Values estimated by a neural network (not first-principles results).

monoclinic Ca3 P4 U1 [No. 13], antisite P on the Ca sublattice (P_Ca)
functional: ML-HSE06
remark: further charges may be stable
(−1/0) acceptor level above the valence band: 1.17 eV